Crystal	Functional	Remark	Electron injection barrier [eV]
amorphous Si0.9P0.1O1.76N0.2 on 4H-SiC	ML-r2SCAN with hybrid band edges	a learned potential made the glass; this method failed a lab check	3.1
4H-SiC channel with a GaNbO4 dielectric	ML-r2SCAN with hybrid band edges	a learned potential made the glass; this method failed a lab check	0.0
GaN channel with a Zn0.6B0.4O1.2 dielectric	ML-r2SCAN with hybrid band edges	a learned potential made the glass; this method failed a lab check	1.3
Si channel with a Dy0.6Al0.4O1.5 dielectric	ML-r2SCAN with hybrid band edges	a learned potential made the glass; this method failed a lab check; 4f levels left out	1.7